Task: estimate the ML-r2SCAN with spin–orbit coupling result for SrSi(VO4)2 in C2/m.
Answer: r2SCAN gap with the coupling 3.29 eV

Task: estimate the ML-r2SCAN with spin–orbit coupling result for In2Li2Te3Se in No. 5.
Answer: r2SCAN gap with the coupling 1.70 eV

Q: What does ML-r2SCAN with spin–orbit coupling give for strontium indium sulfide (SrIn2S4) in No. 97?
A: The r2SCAN gap with the coupling is 2.68 eV.

Q: What does ML-r2SCAN with spin–orbit coupling give for Sr4Nb2InP3HF35 in P2?
A: The r2SCAN gap with the coupling is 4.87 eV.

Task: estimate the ML-r2SCAN with spin–orbit coupling result for InHBrF in Cm.
Answer: r2SCAN gap with the coupling 2.74 eV

Q: What does ML-r2SCAN with spin–orbit coupling give for C16H13BrFN3O2Te in No. 2?
A: The r2SCAN gap with the coupling is 1.95 eV.

Q: What does ML-r2SCAN with spin–orbit coupling give for Ba4HgAs2P2Au4 in No. 2?
A: The r2SCAN gap with the coupling is 0.22 eV.

Task: estimate the ML-r2SCAN with spin–orbit coupling result for Sc3BiO6 in No. 14.
Answer: r2SCAN gap with the coupling 2.81 eV